Surrogate-model predictions for possibly hypothetical materials (not calculations).

We ran ML-r2SCAN on Ir3Tc on amorphous HfO2 (remark: a learned potential made the glass; this method failed a lab check) and found that its effective work function (EWF) is 4.59 eV.